Crystal  Space group  Method  Optical anisotropy Δn in the long-wavelength limit
Ag2 Cs2 Po4 Zr1  C222  ML-r²SCAN+rVV10 shifted to the HSE06 gap  0.046
Sc3AlTa4O16  P-1  ML-r²SCAN shifted to the HSE06 gap  0.086
In1 Li3 P6 Sr6  Cmcm  ML-r²SCAN+rVV10 shifted to the HSE06 gap  0.054
In1 Nb1 O6 Ti1  P-31c  ML-r²SCAN shifted to the HSE06 gap  0.157
Dy3AsS3  C2/m  ML-r²SCAN shifted to the HSE06 gap  0.181
Ca3 Ge1 S4  P4/mmm  ML-r²SCAN+rVV10 shifted to the HSE06 gap  0.55
Br3 Li1 Na1 Rb1  Cmcm  ML-r²SCAN+rVV10 shifted to the HSE06 gap  0.0074
Cs3 Se7  P41  ML-r²SCAN+rVV10 shifted to the HSE06 gap  0.088
C3H14F5N  P-1  ML-r²SCAN+rVV10 shifted to the HSE06 gap  0.0084
Ba1 Fe1 Nb1 O7 Ti1  Cc  ML-r²SCAN+U shifted to the HSE06 gap  0.064
Br4 Rb2 Se1  I4/mmm  ML-r²SCAN+rVV10 shifted to the HSE06 gap  0.48
Lu1 Mo2 O8 Rb1  Pbcn  ML-r²SCAN shifted to the HSE06 gap  0.0223